NiGe in contact with Cd2SeTe(001) | ML-r²SCAN | specific interfacial energy 1.12 J/m2
ScIr2 in contact with ZnS(001) | ML-r²SCAN | specific interfacial energy 0.03 J/m2
TaCr2 in contact with ZnO(10-10) | ML-r²SCAN | specific interfacial energy 0.30 J/m2
W2B in contact with Si(001), with segregated Au | ML-r²SCAN | specific interfacial energy 1.59 J/m2
Ta on CdZnTe2(001) | ML-r²SCAN | specific interfacial energy 0.77 J/m2
Hf2Ni in contact with β-Ga2O3(010) | ML-r²SCAN | specific interfacial energy -2.81 J/m2
Ru2P in contact with CdTe(110) | ML-r²SCAN | specific interfacial energy 1.02 J/m2
ScSn2 in contact with 4H-SiC(0001) | ML-r²SCAN | specific interfacial energy 1.25 J/m2
ScCo on c-BN(110) | ML-r²SCAN | specific interfacial energy 2.72 J/m2
Ru in contact with Ga2AsSb(001) | ML-r²SCAN | specific interfacial energy 1.09 J/m2
ZrNi2Si2 on CdS(000-1) | ML-r²SCAN | specific interfacial energy 0.25 J/m2
IrSi in contact with 6H-SiC(000-1) | ML-r²SCAN | specific interfacial energy 1.60 J/m2
Pt2Ge in contact with 4H-SiC(000-1) | ML-r²SCAN | specific interfacial energy 0.57 J/m2
TiIr in contact with AlP(001) | ML-r²SCAN | specific interfacial energy 0.76 J/m2
NbS on ZnSe(001) | ML-r²SCAN | specific interfacial energy 0.08 J/m2
PdCu on CdSe(000-1) | ML-r²SCAN | specific interfacial energy 0.61 J/m2
Be4B in contact with AlN(0001) | ML-r²SCAN | specific interfacial energy 1.91 J/m2
Pt in contact with SiGe(110) | ML-r²SCAN | specific interfacial energy -3.57 J/m2
ZrW2 in contact with 3C-SiC(001) | ML-r²SCAN | specific interfacial energy 1.70 J/m2
Ir in contact with BAs(110) | ML-r²SCAN | specific interfacial energy 1.28 J/m2
VZn3 in contact with InP(001) | ML-r²SCAN | specific interfacial energy 0.68 J/m2
Rh2P in contact with GaP(110) | ML-r²SCAN | specific interfacial energy 0.93 J/m2
Sr5Si3 in contact with c-BN(110) | ML-r²SCAN | specific interfacial energy 2.95 J/m2
Zr2Pd in contact with diamond(110) | ML-r²SCAN | specific interfacial energy 2.77 J/m2
Pt2Sn3 on InGaAs2(001) | ML-r²SCAN | specific interfacial energy 0.77 J/m2
CoSi on InP(110) | ML-r²SCAN | specific interfacial energy 1.71 J/m2
BeCu in contact with α-Ga2O3(0001) | ML-r²SCAN | specific interfacial energy -2.96 J/m2
MgLa in contact with ZnO(10-10) | ML-r²SCAN | specific interfacial energy -6.41 J/m2
RhSn on Si(111) | ML-r²SCAN | specific interfacial energy 0.02 J/m2
Lu on diamond(110) | ML-r²SCAN | specific interfacial energy 2.49 J/m2
SrGe on AlGaN2(0001) | ML-r²SCAN | specific interfacial energy 1.27 J/m2
ZrRu2 in contact with InP(001) | ML-r²SCAN | specific interfacial energy -0.15 J/m2